Predictions of a model fitted to DFT for real and hypothetical materials:

[ML-r2SCAN meta-GGA] amorphous Ba64Si36 oxide (remark: a learned potential made the glass): static relative permittivity ε_r = 13.0
[ML-r2SCAN meta-GGA] glassy Ta2O5–Al2O3–SiO2 (58.4 mol% Ta2O5, 18.6 mol% Al2O3, 23 mol% SiO2) (remark: a learned potential made the glass): static relative permittivity ε_r = 12.6